ML estimates for possibly hypothetical materials (not simulated directly):

[ML-r2SCAN] crystalline RuTi in contact with amorphous ZrO₂ (remark: a learned potential made the glass; this method failed a lab check): gate electrode EWF = 3.8 eV
[ML-r2SCAN] largely disordered Hf₃Ca in contact with amorphous SiO₂ (remark: a learned potential made the glass; this method failed a lab check): gate electrode EWF = 3.1 eV